## Lu2O4 (No. 12), H interstitial (H_{i})
ML-r2SCAN, against HSE06's band edges results
energy separation between the deepest defect level and the nearest band edge: 1.96 eV

## Sm5Mg2InBi5 (Pm)
ML-r2SCAN results
electronic density of states at the Fermi level N(EF): 0.290 per eV per atom

## Sn2NiBe3 (No. 62)
ML-r2SCAN results
largest atom-resolved magnetic moment: 0.235 Bohr magnetons

## Al3InAg4Ca2 (No. 115)
ML-r2SCAN results
V/N: 21.5 Å³/atom